# Learned estimates of DFT results for known or invented materials (not simulated directly)

ML-r²SCAN run on ScIn(PO₄)₂ (I4̄m2) finished: elastic constant (C33) = 394 GPa
ML-r²SCAN run on GdNi₄Au (P6/mmm) finished: elastic constant (C33) = 276 GPa
ML-r2SCAN+rVV10 run on V₆Zn₃Ge₅As₆P (I4̄2d) finished: elastic constant (C33) = 206 GPa
ML-r2SCAN+rVV10 run on C₂₈Na₁₈Eu₂N₄O₁₆S₂ (P1̄) finished: elastic constant (C33) = 70 GPa
ML-r²SCAN run on ScPd₂Al (I4/mmm) finished: elastic constant (C33) = 197 GPa
ML-r2SCAN+U run on Na2CrF7 (C2/c) finished: elastic constant (C33) = 57 GPa
ML-r²SCAN run on GaZr6O4 (Cmcm) finished: elastic constant (C33) = 285 GPa
ML-r²SCAN run on BaRh₃ (I4̄2m) finished: elastic constant (C33) = 151 GPa
ML-r²SCAN run on La₅Pd₂In (I4/mcm) finished: elastic constant (C33) = 58 GPa
ML-r2SCAN+U run on Ba₃GdMo₂O₉ (Cm) finished: elastic constant (C33) = 232 GPa
ML-r²SCAN run on HfRhVCu (P3̄m1) finished: elastic constant (C33) = 264 GPa
ML-r²SCAN run on Ru₄RhGe₅ (P4/mmm) finished: elastic constant (C33) = 392 GPa
ML-r²SCAN run on zirconium tetrachloride (I4₁/amd) finished: elastic constant (C33) = 43 GPa
ML-r²SCAN run on LiCaInSb₄P₂ (P2₁) finished: elastic constant (C33) = 58 GPa
ML-r²SCAN run on CaSc₂CuAl₃Ge₂ (Amm2) finished: elastic constant (C33) = 170 GPa
ML-r²SCAN run on PaMn₂Tl₃Se₃S₃ (C2/c) finished: elastic constant (C33) = 62 GPa
ML-r2SCAN+U run on TaZnNi₂F₈ (C2/m) finished: elastic constant (C33) = 142 GPa
ML-r²SCAN run on MoPd₂Pt₅Rh₁₀I₄ (Fmm2) finished: elastic constant (C33) = 99 GPa
ML-r²SCAN run on Sr₂NiPt₃Ge₄ (P4̄m2) finished: elastic constant (C33) = 148 GPa
ML-r²SCAN run on Cd2Cu6NiSn3S12 (P2/m) finished: elastic constant (C33) = 113 GPa
ML-r²SCAN run on Mg₃Al (Pmma) finished: elastic constant (C33) = 81 GPa
ML-r²SCAN run on V₂SbRhO₉ (P2₁/c) finished: elastic constant (C33) = 208 GPa
ML-r²SCAN run on FeGe5Al6 (Cmmm) finished: elastic constant (C33) = 140 GPa
ML-r²SCAN run on Sn3(AsO4)F3 (P1) finished: elastic constant (C33) = 34 GPa
ML-r²SCAN run on Mg₆Au (P1̄) finished: elastic constant (C33) = 84 GPa
ML-r2SCAN+rVV10 run on LaBr (C2/m) finished: elastic constant (C33) = 54 GPa
ML-r²SCAN run on BaSr₂O₈ (C2) finished: elastic constant (C33) = 88 GPa
ML-r²SCAN run on TmCr₄Au₈ (I4/mmm) finished: elastic constant (C33) = 176 GPa
ML-r²SCAN run on CaCuSnS₂ (P4/nmm) finished: elastic constant (C33) = 92 GPa
ML-r²SCAN run on HfNp₃S₆ (R3̄) finished: elastic constant (C33) = 101 GPa
ML-r2SCAN+rVV10 run on Ca₅BiO₆ (C2/m) finished: elastic constant (C33) = 183 GPa
ML-r²SCAN run on TiGa₆Zn (P4/mmm) finished: elastic constant (C33) = 128 GPa